ML-r2SCAN meta-GGA predicts that Sc3La8 (C2/m) has a ħω_p of 2.33 eV. ML-r2SCAN meta-GGA predicts that Sr<sub>2</sub>PtSi<sub>3</sub> (Imm2, No. 44) has a ħω_p of 3.39 eV. ML-r2SCAN meta-GGA predicts that Hf<sub>4</sub>AlV<sub>3</sub>Ru<sub>16</sub> (P-42m, No. 111) has a Drude plasma frequency calculated with r2SCAN of 3.50 eV. ML-r2SCAN meta-GGA predicts that YPd<sub>4</sub>Au<sub>7</sub> (P-1, No. 2) has a ħω_p of 4.54 eV. ML-r2SCAN meta-GGA gives CoBiMo<sub>2</sub>RuPt<sub>6</sub> (P3m1, No. 156) a ħω_p of 3.75 eV. ML-r2SCAN meta-GGA gives yttrium palladium borocarbide (I4/mmm, No. 139) a ħω_p of 5.04 eV. ML-r2SCAN meta-GGA predicts that HfAg<sub>2</sub> (P6/mmm, No. 191) has a ħω_p of 5.40 eV. ML-r2SCAN meta-GGA predicts that Ti<sub>6</sub>Se<sub>2</sub>N (Pnnm, No. 58) has a ħω_p of 2.15 eV. ML-r2SCAN meta-GGA predicts that Sc<sub>6</sub>Al<sub>5</sub>As (Cmmm, No. 65) has a ħω_p of 3.10 eV. ML-r2SCAN meta-GGA predicts that Ca<sub>2</sub>YbTc<sub>6</sub>H<sub>4</sub>N<sub>3</sub> (P2<sub>1</sub>/m, No. 11) has a ħω_p of 2.35 eV. ML-r2SCAN meta-GGA gives Gd<sub>2</sub>PtAl<sub>6</sub>Ge<sub>4</sub> (P-31m, No. 162) a ħω_p of 3.63 eV. ML-r2SCAN, from the Fermi surface gives Dy<sub>2</sub>Ru<sub>2</sub>BeSi<sub>3</sub> (Amm2, No. 38) a mean plasma frequency of 3.56 eV. ML-r2SCAN meta-GGA predicts that YCdSb (P6<sub>3</sub>/mmc, No. 194) has a ħω_p of 2.09 eV. ML-r2SCAN meta-GGA gives Y<sub>2</sub>Rh<sub>3</sub>Ir<sub>3</sub>B<sub>4</sub> (P2/m, No. 10) a ħω_p of 4.05 eV. ML-r2SCAN, from the Fermi surface predicts that La<sub>3</sub>Bi<sub>2</sub>Se (Immm, No. 71) has a mean plasma frequency of 3.14 eV. ML-r2SCAN meta-GGA predicts that NbCu<sub>9</sub>Ni<sub>9</sub>As<sub>5</sub> (Pmn2<sub>1</sub>, No. 31) has a ħω_p of 2.80 eV. ML-r2SCAN meta-GGA gives Cu<sub>3</sub>Zn<sub>2</sub>Ga (P4/mmm, No. 123) a ħω_p of 8.54 eV. ML-r2SCAN meta-GGA gives Pd3Zn5 (I4/mmm) a ħω_p of 6.84 eV. ML-r2SCAN meta-GGA predicts that Ba<sub>3</sub>La<sub>14</sub>Y<sub>7</sub>In<sub>3</sub> (R-3m, No. 166) has a ħω_p of 1.74 eV. ML-r2SCAN meta-GGA predicts that Tl<sub>3</sub>PtAl<sub>4</sub> (P4/mmm, No. 123) has a ħω_p of 6.23 eV. ML-r2SCAN meta-GGA gives CoPdGe<sub>2</sub> (Pmc2<sub>1</sub>, No. 26) a ħω_p of 3.06 eV. ML-r2SCAN+rVV10 predicts that BiSbTe (I4/mmm, No. 139) has a ħω_p of 6.42 eV. ML-r2SCAN meta-GGA gives LaPd<sub>4</sub>In<sub>6</sub> (I-42m, No. 121) a ħω_p of 3.00 eV. ML-r2SCAN+rVV10 gives Ba<sub>3</sub>Ti<sub>3</sub>Ag<sub>9</sub>Te<sub>7</sub>S<sub>9</sub> (F222, No. 22) a ħω_p of 1.47 eV. ML-r2SCAN meta-GGA predicts that Ca2Rh3NiP4 (P-4m2) has a ħω_p of 3.83 eV. ML-r2SCAN meta-GGA predicts that Hf<sub>5</sub>CrRu<sub>4</sub> (P4/mmm, No. 123) has a ħω_p of 3.56 eV. ML-r2SCAN meta-GGA gives CaFeCu<sub>11</sub> (C2/m, No. 12) a ħω_p of 3.76 eV. ML-r2SCAN meta-GGA predicts that Ca<sub>2</sub>ZnGe (P2<sub>1</sub>/m, No. 11) has a ħω_p of 1.00 eV. ML-r2SCAN meta-GGA gives Ti<sub>5</sub>VZn<sub>2</sub> (P-43m, No. 215) a ħω_p of 1.92 eV. ML-r2SCAN meta-GGA predicts that Sc<sub>2</sub>Ru<sub>3</sub>Ir (Pmc2<sub>1</sub>, No. 26) has a ħω_p of 3.12 eV. ML-r2SCAN meta-GGA predicts that Mg<sub>2</sub>TaPd<sub>9</sub> (P4/mmm, No. 123) has a ħω_p of 3.84 eV. ML-r2SCAN meta-GGA gives CaNi<sub>5</sub>Ga<sub>2</sub> (Immm, No. 71) a ħω_p of 4.03 eV.